Surrogate-model predictions

With ML-estimated r²SCAN+rVV10, we obtain for TaSe₃(001) grown on Cs₂ZrCl₆(110) (remark: this method failed a lab check: work of separation) an interfacial work of separation of 0.22 J/m².

With ML-estimated r²SCAN+rVV10, we obtain for Hf₃AlN(010) grown on InI(001) (remark: this method failed a lab check: work of separation) an interfacial work of separation of 1.83 J/m².

With ML-estimated r²SCAN+rVV10, we obtain for PtSb(101̄0) grown on TlAsS₂(001) (remark: this method failed a lab check: work of separation) an interfacial work of separation of 0.41 J/m².

With ML-estimated r²SCAN+rVV10, we obtain for P4/mbm Ta3B2(100) on P4/mmm TiAl(001) an interfacial work of separation of 5 J/m².